{"formula": "Nb2Ir2GaAl", "sg": "I-42d", "case": "Nb vacancy, in the growth that favours it most", "xc": "ML-r²SCAN with HSE06 band edges", "remark": "further charges may be stable", "energy of defect formation with the Fermi level at the gap centre [eV]": 3.1}